Estimates, from a fitted model

Columns: ML-estimated ionization potential [eV]; ML-estimated melting temperature [K]
Cu2AsH12C4Cl4.85F0.15: 6.42, 380
GaErH9C3Cl3: 7.15, 444
Ba0.9Ca0.1O: 3.85, 2043
TiNaAsO (P4/nmm, No. 129): 4.16, 1419
B2MoO6: 9.29, 898
K2NaCr4NiF16: 6.35, 1209
SrBe2P2: 4.18, 1886
germanium dichloride (GeCl2): 7.17, 415
P4Si3: 5.62, 1386
Rb1.91Li0.09SnO3: 4.77, 1254
CuPbClSe: 5.64, 848
Br5C2H6PSe: 6.34, 398
CuCON: 6.33, 583
CdHg4C6S6Cl4N6: 7.18, 541
K3BN2: 2.50, 971
MoSe6IF6 (P2/c, No. 13): 6.78, 495
Ag2CoBr4: 6.58, 652
CH6NSiCl3: 7.74, 342
Ca5Sb5Cd2F: 4.01, 1403
Fm-3m RbTl2Sb: 3.39, 737
Ga0.01In0.99P: 5.79, 1287
BaGaAlSe4: 6.43, 1387
CH5N2SnCl3: 6.83, 450
Cs2.4K0.6Sb2I9: 5.78, 823